Estimates for ideal, clean interfaces

the WSi₂(001)/Mo₂N(001) interface was studied in ML-estimated r2SCAN+rVV10, where its interfacial work of separation equals 3.43 J/m².